Surrogate-model predictions

{"compound": "zinc-blende InP", "space_group": "F-43m", "system": "Mn_i defect directly beside the Ti_In substitutional defect", "method": "ML-HSE06", "remark": "shallow levels aren't counted", "thermodynamic charge transition level (+2/+1) from the valence band [eV]": 0.66}
{"compound": "In0.5Ga0.5As, with In and Ga in alternate (001) planes (the real alloy is mostly random)", "system": "complex of the As vacancy and Cd substituting for In at nearest-neighbour separation", "method": "ML-predicted HSE06", "remark": "shallow levels aren't counted", "transition level for +2/0 relative to the VBM [eV]": 0.02}
{"compound": "crystalline InGaZnO4, with Ga and Zn ordered in rows", "system": "Cd_Ga-N_O complex", "method": "ML-estimated HSE06", "remark": "shallow levels aren't counted", "position of the -1/-2 level above the VBM [eV]": 2.73}
{"compound": "alpha-quartz GeO2", "space_group": "P3121", "system": "Br_O-Mn_Ge complex", "method": "ML-HSE06", "remark": "shallow levels aren't counted", "thermodynamic +2/+1 level above the valence band [eV]": 1.27}
{"compound": "monoclinic HfO2", "system": "nearest-neighbor pair of a Cu interstitial and F replacing an O atom", "method": "ML-estimated HSE06", "remark": "shallow levels aren't counted", "transition level above valence band (+2/0) [eV]": 4.49}
{"compound": "zinc-blende GaAs", "system": "1NN complex of the Sb_Ga substitutional defect with a single Si atom replacing Ga", "method": "surrogate HSE06", "remark": "shallow levels aren't counted", "(+3/+2) level measured from the valence band maximum [eV]": 1.16}
{"compound": "monoclinic ZrO2", "space_group": "P21/c", "system": "complex of substitutional gallium on the zirconium sublattice and lithium replacing a zirconium atom", "method": "ML-estimated HSE06", "remark": "shallow levels aren't counted", "thermodynamic charge transition level (0/-1) from the valence band [eV]": 1.12}
{"compound": "wurtzite ZnO", "space_group": "P63mc", "system": "C-on-O substitution as a nearest neighbour of the Na-on-Zn substitution", "method": "ML-estimated HSE06", "remark": "shallow levels aren't counted", "transition level for 0/-1 relative to the VBM [eV]": 1.89}